Machine-learning estimates, not calculations

When ScRh₃(110) (Pm3̄m)/Sb₂Te(0001) (P3̄m1) is calculated with surrogate r2SCAN+rVV10, the ideal work of separation (W_sep) is 2.77 J/m².
When I41/amd CaCrO4(110) on Pmn21 Cu2CdSiS4(110) is calculated with surrogate r2SCAN+rVV10, the ideal work of separation (W_sep) is 0.5 J/m².
When ScPt₃(100) (Pm3̄m)/Pt(100) (Fm3̄m) is calculated with surrogate r2SCAN+rVV10, the ideal work of separation (W_sep) is 5.57 J/m².
When YPt₃(100) (Pm3̄m)/Fe₂B(001) (I4/mcm) is calculated with surrogate r2SCAN+rVV10, the ideal work of separation (W_sep) is 4.61 J/m².
We ran surrogate r2SCAN+rVV10 on ZrRu(110) (Pm3̄m)/YAlO₃(001) (Pnma) (remark: this method failed a lab check: work of separation) and found that its ideal work of separation (W_sep) is 1.92 J/m².
When Sr₂TiO₄(001) (I4/mmm)/CaGe₂O₅(010) (P1̄) is calculated with surrogate r2SCAN+rVV10, the ideal work of separation (W_sep) is 0.61 J/m².
When V₂AlC(101̄0) (P6₃/mmc)/BaMg₂As₂(0001) (P3̄m1) is calculated with surrogate r2SCAN+rVV10 (remark: this method failed a lab check: work of separation), the ideal work of separation (W_sep) is 0.91 J/m².
When Fe(111) (Im3̄m)/Nb₃B₂(111) (P4/mbm) is calculated with surrogate r2SCAN+rVV10, the ideal work of separation (W_sep) is 4.68 J/m².
When CdCl₂(0001) (R3̄m)/InF₃(011̄2) (R3̄c) is calculated with surrogate r2SCAN+rVV10, the ideal work of separation (W_sep) is 0.26 J/m².
When VTc(110) (Pm3̄m)/HfSi₂(010) (Cmcm) is calculated with surrogate r2SCAN+rVV10, the ideal work of separation (W_sep) is 4.83 J/m².
We ran surrogate r2SCAN+rVV10 on I-43d Cu15Si4(100) on F-43m BAs(100) (remark: this method failed a lab check: work of separation) and found that its ideal work of separation (W_sep) is 2.1 J/m².
When Pm-3m CoAl(110) on C2/c ZrMo2O8(001) is calculated with surrogate r2SCAN+rVV10 (remark: this method failed a lab check: work of separation), the ideal work of separation (W_sep) is 1.42 J/m².